Surrogate-model predictions

- C (space group Fd-3m), interstitial Li atom directly beside Sn at a site normally held by C: ML-HSE06 (remark: shallow levels aren't counted) +1/0 ionization level above the VBM 3.89 eV